Machine-learning estimates, not calculations

ML-predicted HSE06 run on SiC, Sn in interstitial configuration [+1], 3C finished: energy barrier for diffusion (excluding formation) = 2.1 eV
estimated r2SCAN run on BAs [F-43m], Zr_B bound to a nearest-neighbour B vacancy, q = -2, zinc-blende finished: rate-limiting migration barrier = 3.77 eV
ML-predicted r2SCAN run on ZrSiO4, -2 state of vacancy-assisted C on O sites (with V_O), zircon-type finished: migration barrier = 3.93 eV
ML-HSE06 run on SiO2, Sb_int, q = +1, α-quartz finished: migration enthalpy = 0.59 eV